Neural-network predictions for known or invented materials (not first-principles results).

the In0.9375Al0.0625As0.25P0.75/In0.3125Al0.375Ga0.3125As heterojunction on a (001) InP substrate was studied in ML-HSE06+SOC (remark: this method failed a lab check), where its Ec(In0.3125Al0.375Ga0.3125As) - Ec(In0.9375Al0.0625As0.25P0.75) equals 0.15 eV.